Rough figures, taken from calculations and perturbed at random.

Q: What is the approximate r2SCAN+rVV10 with HSE06 band edges Ev(AlGa3N4) - Ev(AlAs) for the Cm AlGa3N4(010) [wurtzite (11-20)]/F-43m AlAs(110) heterojunction? A: about -1.28 eV.
Here the Ev(MoS2) - Ev(Si2N2O) for the P6_3/mmc MoS2(0001)/Cmc2_1 Si2N2O(100) heterojunction is given by approximate r2SCAN+rVV10 with HSE06 band edges as 4.68 eV.
In approximate r2SCAN+rVV10 with HSE06 band edges, the Ev(SrBi2Ta2O9) - Ev(GaAs) associated with the Cmc2_1 SrBi2Ta2O9(100)/F-43m GaAs(100) heterojunction is -2.69 eV.
In this work, the Ev(MgWO4) - Ev(ScF3) for the P2/c MgWO4(110)/Pm-3m ScF3(110) heterojunction at the approximate r2SCAN+rVV10 with HSE06 band edges level is 2.4 eV.
For reference, the approximate r2SCAN+rVV10 with HSE06 band edges Ev(Bi2O2Se) - Ev(ZnCl2) for the I4/mmm Bi2O2Se(101)/Pna2_1 ZnCl2(010) heterojunction is 1.6 eV.
Our approximate r2SCAN+rVV10 with HSE06 band edges estimate of the Ev(GeO2) - Ev(SiO2) for P3121 GeO2(10-11) on P3221 SiO2(01-11) is 0.1 eV.
In approximate r2SCAN+rVV10 with HSE06 band edges, the Ev(GeTe) - Ev(Ba2NF) associated with the Fm-3m GeTe(110)/R-3m Ba2NF(10-14) heterojunction is about 1.25 eV.
Here the Ev(Bi2Se3) - Ev(HfGeO4) for R-3m Bi2Se3(0001) on I41/a HfGeO4(001) is given by approximate r2SCAN+rVV10 with HSE06 band edges as about 3.3 eV.
Approximate r2SCAN+rVV10 with HSE06 band edges predicts the Ev(LiCoO2) - Ev(ZnS) for the R-3m LiCoO2(10-14)/F-43m ZnS(110) heterojunction to be -0.78 eV.
Here the Ev(NaRhO2) - Ev(SiC) for R-3m NaRhO2(0001) on F-43m SiC(111)B is given by approximate r2SCAN+rVV10 with HSE06 band edges as about -1.23 eV.
Using approximate r2SCAN+rVV10 with HSE06 band edges, we find that the Ev(GaN) - Ev(GaS) for the P6_3mc GaN(10-10)/P6_3/mmc GaS(0001) heterojunction is 0.29 eV.
